Surrogate-model predictions

Crystal; Space group; Case; Method; Remark; Result
α-Al2O3; -; N_O substitutional defect and substitutional Cu on the Al site on neighbouring sites; ML-predicted HSE06; shallow levels aren't counted; thermodynamic -2/-3 level above the valence band 4.93 eV
monoclinic ZrO2; -; S in place of one O atom next to a Na atom at an interstitial site; ML-HSE06; -; binding energy in the neutral charge state 0.3 eV
monoclinic HfO2; P21/c; P replacing a Hf atom next to Ta at a Hf site; ML-predicted HSE06; shallow levels aren't counted; +2/0 thermodynamic level (from VBM) 3.91 eV
wurtzite GaN; -; nearest-neighbour configuration of one Y atom in place of a host Ga atom and F substituting for N; surrogate HSE06; -; pair binding energy (F_N(+2) + Y_Ga(0) → F_N–Y_Ga(+2)) 0.51 eV
HfZrO4; Pc; S on O's site next to a vacancy of O, an ordered alloy; ML-predicted HSE06; -; binding energy (positive if they attract) (S_O(+6) + v_O(+2) → S_O–v_O(+8)) -0.81 eV
α-quartz SiO2; P3221; single Zn atom replacing Si adjacent to Al occupying one Si site; ML-predicted HSE06; -; neutral complex dissociation energy 1.19 eV
zinc-blende SiC; -; Al_C-N_C complex; estimated HSE06; -; complex binding energy, Al_C(-1) + N_C(+1) → Al_C–N_C(0) 0.71 eV
β-Ga2O3; -; Nb_Ga-Zn_Ga pair; ML-HSE06; -; E_B (neutral) 3.2 eV
2H-MoS2; P63/mmc; single Ta atom replacing Mo and the N_i defect on neighbouring sites; ML-estimated HSE06; -; fixed-charge binding energy for Ta_Mo(-1) + N_i(+1) → Ta_Mo–N_i(0) 0.78 eV